Machine-learning estimates, not calculations

compound; space group; system; method; remark; transition level above valence band (+2/+1) [eV]
wurtzite ZnO; P6₃mc; Sb-on-Zn substitution next to an interstitial Li atom; surrogate HSE06 hybrid DFT; shallow levels aren't counted; 2.38